{"compound": "orthorhombic ordered MgGe0.5Sn0.5N2", "space_group": "Pmn21", "method": "ML-r2SCAN meta-GGA", "m* (hole polaron) [m_e]": 2.81}
{"compound": "Ti8Ta5N15", "space_group": "P-1", "method": "ML-r2SCAN meta-GGA", "ρλ [×10⁻¹⁶ Ω m²]": 14.4}